Estimates, from a fitted model

# ML-estimated highest phonon frequency [cm⁻¹]; ML-estimated bulk modulus [GPa]
CrSeBr, 290 19.3
Y2Te6Zn3, 220 35.3
Mo1.85W0.15Se4, 360 46.4
Ba2Ca2YTa5O18, 900 119
Rb2PtIr2, 280 45.2
Na6AlP3, 400 32.8
Nb(IBr)2, 270 16.8
TiWO4, 770 220